Al2VGa in Pbcm was studied in ML-r2SCAN, where its estimated band-gap energy equals 0.00 eV.
Within ML-r2SCAN with HSE06's shift, amorphous P-B-Na-O (cation ratio P:B:Na = 48:41:11) (remark: a learned potential made the glass; this method failed a lab check) is found to have an estimated Tauc optical gap of 7.58 eV.
Within ML-r2SCAN+rVV10, GaP3N6 in P2_1 is found to have a hole effective mass of 2.31 m₀.
Nb2Cu6Ni12Mo3As in Amm2 was studied in ML-r2SCAN, where its bulk modulus K equals 217 GPa.
Within an ML model of the study of adsorption in HSE06 (starting from r2SCAN's structures), the Hf2Co4Si5Te7(0001) surface in P3m1 is found to have an E_ads of OH (HSE06) of 1.50 eV.
Si(001) with a TaB2 overlayer, with Ga segregated at the interface was studied in ML-r2SCAN, where its interface energy equals 1.32 J/m2.
Within ML-r2SCAN, Pt2CrSi in I4/mmm is found to have a bulk modulus K of 208 GPa.
Within ML-r2SCAN and HSE06, BiSO4·H2O in P-1 is found to have a low-frequency dielectric constant of 17.4.
Na4Ta4CoPt3O16 in P-1 was studied in ML-r2SCAN, with HSE06's ε∞, where its low-frequency dielectric constant equals 19.3.
amorphous Se-Ge-Sn (13 at.% Ge and 3 at.% Sn, balance Se) was studied in ML-r2SCAN (remark: a learned potential made the glass), where its static k value equals 8.5.
NaAuGa2Te4 in Cc was studied in ML-r2SCAN+rVV10, where its estimated band-gap energy equals 0.96 eV.
monolayer GaSe on MoSi2(110) was studied in ML-r2SCAN+rVV10, where its unrelaxed work of separation W_sep equals 0.56 J/m2.